Estimated by a model fitted to DFT

Within ML-predicted r2SCAN+rVV10, R-3m Sb(0001) on P63/mmc Dy(0001) is found to have a work per unit area to separate the interface into two free surfaces of 1.48 J/m2.
Nb₃Al₂C (100) on top of CoSi (100) was studied in ML-predicted r2SCAN+rVV10, where its work per unit area to separate the interface into two free surfaces equals 3.6 J/m2.
Within ML-predicted r2SCAN+rVV10, PtCoO₂ (0001) on top of Mg₂PN₃ (100) (remark: this method failed a lab check: work of separation) is found to have a work per unit area to separate the interface into two free surfaces of 2.84 J/m2.
Co₂Si (001) on top of MgCl₂ (0001) was studied in ML-predicted r2SCAN+rVV10 (remark: this method failed a lab check: work of separation), where its work per unit area to separate the interface into two free surfaces equals 0.28 J/m2.
TaN (10-10) (P-62m) on top of tetragonal MoO₂ (001) was studied in ML-predicted r2SCAN+rVV10, where its work per unit area to separate the interface into two free surfaces equals 3.11 J/m2.
Nb₂GaC (0001) on top of ZnSnF₆ (01-12) was studied in ML-predicted r2SCAN+rVV10 (remark: this method failed a lab check: work of separation), where its work per unit area to separate the interface into two free surfaces equals 2.65 J/m2.
Within ML-predicted r2SCAN+rVV10, Pm-3m MgAg(100) on I4/mmm Ba2HfS4(001) (remark: this method failed a lab check: work of separation) is found to have a work per unit area to separate the interface into two free surfaces of 0.8 J/m2.
Within ML-predicted r2SCAN+rVV10, Pnma BaBr2(001) on R-3c Ga2O3(0001) is found to have a work per unit area to separate the interface into two free surfaces of 1.01 J/m2.
Within ML-predicted r2SCAN+rVV10, P6/mmm YGa2(0001) on Pm-3n Cr3Si(111) is found to have a work per unit area to separate the interface into two free surfaces of 3.39 J/m2.
Within ML-predicted r2SCAN+rVV10, Pm-3m TlBr(100) on P63/mmc WS2(0001) is found to have a work per unit area to separate the interface into two free surfaces of 0.21 J/m2.
Within ML-predicted r2SCAN+rVV10, the Cu₃Au (111)/Si₂N₂O (110) interface (remark: this method failed its lab check) is found to have a reversible work per unit area to separate the interface into two free surfaces of 1.7 J/m2.
Within ML-predicted r2SCAN+rVV10, the CuZn (110)/polar orthorhombic hafnia-type HfO₂ (100) interface (remark: this method failed a lab check: a work of adhesion's change between two substrates) is found to have a reversible work per unit area to separate the interface into two free surfaces of 0.96 J/m2.
Pm-3m YPd3(100) on I4/m Ti5Te4(110) was studied in ML-predicted r2SCAN+rVV10, where its work per unit area to separate the interface into two free surfaces equals 1.97 J/m2.
Ni (111) on top of CuSe₂ (101) was studied in ML-predicted r2SCAN+rVV10, where its work per unit area to separate the interface into two free surfaces equals 2.37 J/m2.
Ti₅Al₂C₃ (0001) on top of HfW₂ (110) was studied in ML-predicted r2SCAN+rVV10, where its work per unit area to separate the interface into two free surfaces equals 4.37 J/m2.
Within ML-predicted r2SCAN+rVV10, Ni₂Si (001) on top of Pt₂Ge (10-10) is found to have a work per unit area to separate the interface into two free surfaces of 3.54 J/m2.
LiB₃O₅ (100) on top of cubic GeTe (110) was studied in ML-predicted r2SCAN+rVV10, where its work per unit area to separate the interface into two free surfaces equals 0.54 J/m2.
HfN (100) on top of Cr₃Si (100) was studied in ML-predicted r2SCAN+rVV10, where its work per unit area to separate the interface into two free surfaces equals 4.07 J/m2.
Within ML-predicted r2SCAN+rVV10, P63/mmc V2GaC(10-10) on I41/amd Sn(100) is found to have a work per unit area to separate the interface into two free surfaces of 1.47 J/m2.
P6/mmm CoSn(20-21) on P63/mmc Ta3AlC2(0001) was studied in ML-predicted r2SCAN+rVV10, where its work per unit area to separate the interface into two free surfaces equals 3.97 J/m2.
cubic La (110) on top of ZrB₂ (10-11) was studied in ML-predicted r2SCAN+rVV10, where its work per unit area to separate the interface into two free surfaces equals 2.77 J/m2.
Within ML-predicted r2SCAN+rVV10, the La (111)/rutile-type TiO₂ (110) interface (remark: this method failed a lab check: a work of adhesion's change between two substrates) is found to have a reversible work per unit area to separate the interface into two free surfaces of 2.72 J/m2.
ScS (100) on top of Rh₂O₃ (010) was studied in ML-predicted r2SCAN+rVV10 (remark: this method failed a lab check: work of separation), where its work per unit area to separate the interface into two free surfaces equals 3.38 J/m2.
Pd₂B (101) on top of Na (110) was studied in ML-predicted r2SCAN+rVV10, where its work per unit area to separate the interface into two free surfaces equals 1.74 J/m2.